Source of all values: a machine-learned model estimating the named method's output, not calculations or measurements. Some random noise has been added.

Using ML-estimated DFT-r2SCAN, we find that the relaxed work of separation (cost per unit area of detaching the film, with the impurity on the more favourable face) for a film of Pb (111) on V-terminated V<sub>2</sub>AlC (0001) (211 MAX type) with sulfur at an areal density of 11.8 nm^-2 at the interface (remark: not checked against measurements) is 0.2 J/m².
In ML-estimated r2SCAN+rVV10, the relaxed separation work (lower of the values for leaving the impurity on the film or on the substrate) associated with an interface holding 0.38 ML of boron between Al<sub>3</sub>Sc (111) and NbB (010) (CrB type) (remark: this method has passed no lab check, and failed one on pairs that react) is about 3.5 J/m².
The ML-estimated DFT-r2SCAN film-substrate work of separation (including relaxation, with the impurity remaining on the surface where it is more stable) for an interface holding 6.6e14 carbon atoms per square centimetre between K (110) and LaAlO<sub>3</sub> (11-20) (rhombohedral perovskite type) (remark: not checked against measurements) is about 0.01 J/m².
The relaxed adhesion energy (work per area to split the interface, minimized over which surface keeps the impurity) for the Al (111)/Al-terminated AlB<sub>2</sub> (0001) (aluminium diboride type) junction incorporating chlorine at 12.9 atoms per nm² (remark: not checked against measurements), according to ML-estimated DFT-r2SCAN, is 0.04 J/m².
The ML-estimated DFT-r2SCAN prediction for the film-substrate work of separation (including relaxation, with the impurity remaining on the surface where it is more stable) of Cr (110) on VSi-terminated V<sub>3</sub>Si (001) (A15 type) with sulfur at an areal density of 13.8 nm^-2 where the two meet (remark: not checked against measurements) is 1.89 J/m².
The ML-estimated DFT-r2SCAN prediction for the work of separation (relaxed separated slabs minus the joined interface, per unit area, with the impurity on its preferred side) of Si<sub>3</sub>N<sub>4</sub> (0001) (β-silicon nitride structure) covered first with a sheet density of 3.3e14 sulfur atoms per cm² and then with Sn (100) (remark: not checked against measurements) is 0.60 J/m².
Next is the interface between TiAl (101) and TiSi-terminated Ti<sub>5</sub>Si<sub>3</sub> (0001) (Mn5Si3 type) containing 11.5 atoms of sulfur per square nanometre (remark: this method has passed no lab check, and failed one on pairs that react), where ML-estimated r2SCAN+rVV10 puts the interfacial work of separation at 1.7 J/m².
Here the relaxed separation work for the interface between Co (0001) and ScPO<sub>4</sub> (100) (zircon type) containing 6.6 atoms of chlorine per square nanometre (remark: this method failed a lab check: a work of adhesion's change between two substrates) is given by ML-estimated r2SCAN+rVV10 as 0.5 J/m².
The relaxed separation work (lower of the values for leaving the impurity on the film or on the substrate) for AgMg (110)/ZrO<sub>2</sub> (111) (baddeleyite structure) with 7.4 atoms/nm² of carbon between film and substrate (remark: this method failed a lab check: a work of adhesion's change between two substrates), according to ML-estimated r2SCAN+rVV10, is 0.93 J/m².
At the ML-estimated DFT-r2SCAN level, the relaxed interfacial work of separation for the interface between Sn (100) and LiTaO<sub>3</sub> (11-20) (lithium niobate type) containing an amount of silicon equivalent to 0.25 ML (remark: not checked against measurements) is 0.4 J/m².
The ML-estimated r2SCAN+rVV10 result for the impurity-modified work of separation of an interface holding oxygen at a dose of 2.8e14 cm^-2 between Au (001) and LiTaO<sub>3</sub> (10-10) (lithium niobate type) (remark: this method failed a lab check: a work of adhesion's change between two substrates) is 1.3 J/m².
The table lists the ML-estimated r2SCAN+rVV10 relaxed work of adhesion for ZrO<sub>2</sub> (-111) (baddeleyite structure) covered first with oxygen at 3.4 atoms per nm² and then with TiN (001) (remark: this method failed a lab check: a work of adhesion's change between two substrates) as 1.90 J/m².
For Ta (110) on ZrO2-terminated BaZrO<sub>3</sub> (001) (cubic perovskite type) with fluorine at an areal density of 5.7 nm^-2 where the two meet (remark: not checked against measurements), the ML-estimated DFT-r2SCAN impurity-modified work of separation is about 1.0 J/m².
For WSi<sub>2</sub> (001) (molybdenum disilicide type) coated with Cu (111), with chromium at 3.6 atoms per nm² at the boundary (remark: not checked against measurements), the ML-estimated DFT-r2SCAN relaxed adhesion energy (work per area to split the interface, minimized over which surface keeps the impurity) is 2.4 J/m².
